# Approximate values from a learned model for real and hypothetical materials

indium trichloride (Pnma) / ML-r²SCAN / formation energy E_f calculated with spin–orbit coupling (SOC): -1.40 eV atom⁻¹
Cr-Fe-Ru compound Cr5Fe15Ru16 (P321) / ML-r²SCAN / largest atomic magnetic moment: 3.15 μB
La4TeRuAu2S3 (P2/m) / ML-r2SCAN+rVV10 / solar-weighted absorptance of an optically thick sample: 62.5 %
TlNaNbOF5 (P4/nmm) / ML-r²SCAN / second-order elastic constant C13: 22 GPa